Estimated by a model fitted to DFT

Calculations on cubic Co$_{2}$FeAl (111) on top of hexagonal TaS$_{2}$ (0001) with ML-r²SCAN+rVV10 yield a work of separation of 1.9 J/m².
With ML-r²SCAN+rVV10, we obtain for Sc(0001) on KTaO3(110) (cubic perovskite structure) (remark: this method failed a lab check: a work of adhesion's change between two substrates) a work of separation of 2.4 J/m².
With ML-r²SCAN+rVV10, we obtain for hexagonal Ru (10-10) on top of tetragonal OsAl$_{2}$ (001) (remark: this method failed a lab check: work of separation) a work of separation of 4.4 J/m².
Calculations on W (111) (Im-3m) on top of cubic DyH$_{2}$ (111) with ML-r²SCAN+rVV10 yield a work of separation of 2.7 J/m².
With ML-r²SCAN+rVV10, we obtain for rhombohedral RbTmO$_{2}$ (10-14) on top of rhombohedral RbLuSe$_{2}$ (10-14) a work of separation of 0.7 J/m².
Calculations on tetragonal Ni$_{3}$P (110) on top of tetragonal BaNb$_{4}$O$_{6}$ (001) with ML-r²SCAN+rVV10 yield a work of separation of 1.6 J/m².
With ML-r²SCAN+rVV10, we obtain for hexagonal Ti$_{3}$SiC$_{2}$ (0001) on top of orthorhombic CoB (001) a work of separation of 6.1 J/m².
With ML-r²SCAN+rVV10, we obtain for Cmmm Ta5B6(010) on Cmcm Hf3AlN(001) a work of separation of 4.5 J/m².
With ML-r²SCAN+rVV10, we obtain for cubic Na (110) on top of cubic ZrW$_{2}$ (110) a work of separation of 1.4 J/m².
With ML-r²SCAN+rVV10, we obtain for I4/mcm TiSb2(112) on Pm-3m HoRh(100) a work of separation of 3.2 J/m².
Calculations on hexagonal Ti$_{2}$AlC (0001) on top of cubic AgI (111)B with ML-r²SCAN+rVV10 (remark: this method failed a lab check: work of separation) yield a work of separation of 2.6 J/m².
With ML-r²SCAN+rVV10, we obtain for P63/mmc Pt2Si3(0001) on Pm-3m Pd3Sn(111) a work of separation of 2.8 J/m².
With ML-r²SCAN+rVV10, we obtain for cubic CuS$_{2}$ (100) on top of orthorhombic Sb$_{2}$S$_{3}$ (100) (remark: this method failed a lab check: work of separation) a work of separation of 0.2 J/m².
Calculations on I41md NbP(103) on P63/mmc Co(0001) with ML-r²SCAN+rVV10 yield a work of separation of 3.7 J/m².
With ML-r²SCAN+rVV10, we obtain for cubic K$_{2}$Se (110) on top of rhombohedral Sr$_{3}$V$_{2}$O$_{8}$ (01-12) a work of separation of 0.9 J/m².
Calculations on Fd-3m YNi2(110) on Fm-3m Cs2SnCl6(110) with ML-r²SCAN+rVV10 (remark: this method failed a lab check: work of separation) yield a work of separation of 1.6 J/m².
With ML-r²SCAN+rVV10, we obtain for orthorhombic HfSi (210) on top of cubic Bi$_{2}$Ru$_{2}$O$_{7}$ (100) a work of separation of 2.8 J/m².
Calculations on hexagonal Zr$_{5}$Al$_{3}$C (0001) on top of cubic Ni (111) with ML-r²SCAN+rVV10 yield a work of separation of 4 J/m².
Calculations on hexagonal MoP (0001) on top of rhombohedral BaTiO$_{3}$ (11-20) with ML-r²SCAN+rVV10 (remark: this method failed a lab check: work of separation) yield a work of separation of 1.9 J/m².
Calculations on orthorhombic Cu$_{3}$Al (100) on top of hexagonal NbN (10-10) with ML-r²SCAN+rVV10 yield a work of separation of 2 J/m².
Calculations on P213 CoSi(100) on Fm-3m NdTe(100) with ML-r²SCAN+rVV10 yield a work of separation of 2.2 J/m².
With ML-r²SCAN+rVV10, we obtain for Fd-3m ZrW2(110) on Pm-3m PbTiO3(110) (remark: this method failed a lab check: work of separation) a work of separation of 3.5 J/m².
With ML-r²SCAN+rVV10, we obtain for monoclinic NbTe$_{2}$ (10-1) on top of W (100) (Im-3m) a work of separation of 2.8 J/m².
Calculations on tetragonal Nb$_{3}$Si (110) on top of tetragonal TaO$_{2}$ (100) with ML-r²SCAN+rVV10 yield a work of separation of 3.1 J/m².
Calculations on cubic YPtSb (110) on top of tetragonal ZnSnP$_{2}$ (110) with ML-r²SCAN+rVV10 yield a work of separation of 1.4 J/m².
Calculations on hexagonal Pd$_{2}$Si (10-10) on top of hexagonal Ru (0001) with ML-r²SCAN+rVV10 yield a work of separation of 3.9 J/m².
Calculations on Pnma Co2Si(001) on I4/mmm TiGa3(001) with ML-r²SCAN+rVV10 yield a work of separation of 3.8 J/m².
Calculations on the interface between Ti (0001) and Al-ended Nb$_{2}$AlC (0001) with ML-r²SCAN+rVV10 (remark: this method has passed no lab check, and failed one on pairs that react) yield a work of separation of 4 J/m².
Calculations on Fm-3m ScS(100) on Im-3m Mo(111) with ML-r²SCAN+rVV10 yield a work of separation of 2.5 J/m².
With ML-r²SCAN+rVV10, we obtain for P63/mmc Er(0001) on R-3m RbLaO2(0001) (remark: this method failed a lab check: work of separation) a work of separation of 0.3 J/m².
Calculations on Fm-3m Ir(110) on P42/nmc ZrO2(001) with ML-r²SCAN+rVV10 (remark: this method failed a lab check: work of separation) yield a work of separation of 1.8 J/m².
With ML-r²SCAN+rVV10, we obtain for cubic HfC (100) on top of cubic TbN (100) (remark: this method failed a lab check: work of separation) a work of separation of 1.4 J/m².